Estimates, from a fitted model

ML-estimated band-gap energy [eV]
Ba3P3FO10: 7.24
Zn1.1Ga1.8Ge0.1O3.96S0.04: 4.54
Eu₃Hf₀.₃Bi₂.₇S₈ (europium hafnium bismuth sulfide): 1.08
Ta₂H₁₅N₆Cl₆.₆₅F₀.₃₅: 3.78
AgCu₃PS₄ (P4̄3m): 2.33
K2NiSi3S8: 2.39
Cu3Er0.79Ge0.21S4: 1.43
CuCd₂GaS₄ (copper cadmium gallium sulfide): 2.06
ZrK₄S₄ (zirconium potassium sulfide): 3.27
ZnSn₀.₈Si₀.₂Cu₂S₄ (I4̄): 1.68
AgB5Se8: 2.36
Ag₂In₂Te₃O: 0.92
Cs₂Te₄Co₃: 0.91
CsTa0.45Bi2.55S5: 1.14
In3AlAs4: 0.95
SrHgSiSe4: 2.59